Estimates from a network trained on simulations for known or invented materials.

Calculations on Cd₂Sc₄N₃ [No. 187] with ML-r2SCAN yield a shear modulus of 61 GPa.

With ML-r²SCAN+rVV10, we obtain for CaGa2ZrTe6 [Fdd2] a shear modulus of 15.0 GPa.

Calculations on Sr₉Ca₃₉Ga₃Sb₂Au₉ [No. 123] with ML-r2SCAN yield a shear modulus of 14.1 GPa.

Calculations on CoPd₂Ag₂ [No. 139] with ML-r2SCAN yield a shear modulus of 45.6 GPa.

Calculations on Ag₃Te₉Pd₂Rh₆ [No. 164] with ML-r2SCAN yield a shear modulus of 27.6 GPa.

With ML-r²SCAN+rVV10, we obtain for ordered Hf₁.₅Ti₀.₅In₂Si₃Te [No. 11] a shear modulus of 41.5 GPa.

With ML-r2SCAN, we obtain for Ti₄GeB₄N [No. 1] a shear modulus of 180 GPa.

With ML-r2SCAN, we obtain for GeWO₄ [No. 155] a shear modulus of 36.0 GPa.

With ML-r²SCAN+rVV10, we obtain for Rh3Si2Mn2 [R-3m] a shear modulus of 76 GPa.

Calculations on Zr₃SnO₈ [No. 47] with ML-r2SCAN yield a shear modulus of 90 GPa.

With ML-r2SCAN, we obtain for ordered NbGa₁.₅Al₁.₅ [No. 65] a shear modulus of 97 GPa.

With ML-r2SCAN, we obtain for TiCoNiIn [No. 216] a shear modulus of 81 GPa.

With ML-r2SCAN, we obtain for Mg₆Cu₂Pt [No. 164] a shear modulus of 30.2 GPa.

With ML-r2SCAN, we obtain for AuPt₂Zn₄ [No. 136] a shear modulus of 32.4 GPa.

Calculations on TiTa3N6 [F222] with ML-r2SCAN yield a shear modulus of 147 GPa.

Calculations on BaSb₂O₄ [No. 12] with ML-r²SCAN+rVV10 yield a shear modulus of 16.5 GPa.